ML-r2SCAN+rVV10 predicts that a film of copper (110) on KPrTe2 (10-14) (remark: this method failed a lab check) has a work of separation of 1.18 J/m².
ML-r2SCAN+rVV10 predicts that P63/mmc WSe2(0001) on Fm-3m NaBr(100) (remark: this method failed a lab check) has a work of separation of 0.25 J/m².
ML-r2SCAN+rVV10 predicts that P42/mnm SnO2(110) on Fm-3m HoAs(100) (remark: this method failed a lab check) has a work of separation of 1.34 J/m².
ML-r2SCAN+rVV10 predicts that P63mc BeO(10-10) on R-3m MgAl2Se4(0001) (remark: this method failed a lab check) has a work of separation of 0.31 J/m².
ML-r2SCAN+rVV10 predicts that a film of indium oxide (100) on CdZnTe2 (100) [zincblende (110)] (remark: this method failed a lab check) has a work of separation of 1.04 J/m².
ML-r2SCAN+rVV10 predicts that a film of Cu3Al (100) on scandium diboride (10-11) (remark: this method failed a lab check) has a work of separation of 2.96 J/m².
ML-r2SCAN+rVV10 gives a film of magnesium iodide (0001) on silver aluminum telluride (110) (remark: this method failed a lab check) a work of separation of 0.15 J/m².
ML-r2SCAN+rVV10 predicts that Fm-3m Xe(111) on Ibam Ba2ZnSb2(010) (remark: this method failed a lab check) has a work of separation of 0.17 J/m².
ML-r2SCAN+rVV10 predicts that a film of Rb2P3 (001) on dicobalt silicide (001) (remark: this method failed a lab check) has a work of separation of 0.68 J/m².
ML-r2SCAN+rVV10 predicts that a film of CaCd2P2 (0001) on molybdenum phosphide (10-11) (remark: this method failed a lab check) has a work of separation of 1.92 J/m².
ML-r2SCAN+rVV10 predicts that a film of cobalt aluminide (111) on Cu3Sn (001) (remark: this method failed a lab check) has a work of separation of 3.46 J/m².
ML-r2SCAN+rVV10 predicts that a film of gold (100) on barium hexafluorotitanate (10-10) (remark: this method failed a lab check) has a work of separation of 0.30 J/m².
ML-r2SCAN+rVV10 gives Pm-3m YAg(110) on F-43m CdSe(110) (remark: this method failed a lab check) a work of separation of 1.67 J/m².
ML-r2SCAN+rVV10 predicts that a film of titanium disilicide (001) (Cmcm) on zinc monoarsenide (001) (remark: this method failed a lab check) has a work of separation of 1.28 J/m².
ML-r2SCAN+rVV10 predicts that a film of yttrium fluoride (101) on barium oxide (100) (remark: this method failed a lab check) has a work of separation of 0.66 J/m².
ML-r2SCAN+rVV10 predicts that C2/m Pt3Si(11-1) on Fm-3m CrN(100) (remark: this method failed a lab check) has a work of separation of 2.30 J/m².